1. CoSi₂(111) contact on Rb₂PtS₂(011), coincidence cell 2: ML-r2SCAN+rVV10 with HSE06 band edges (remark: this method failed a lab check) electron barrier 1.87 eV
2. (Al₂O₃)₀.₂₄₇(TiO₂)₀.₃₇(MgO)₀.₂₆(B₂O₃)₀.₁₂₃ glass: ML-r2SCAN with HSE06's shift (remark: a learned potential made the glass; this method failed a lab check) predicted Tauc gap 4.41 eV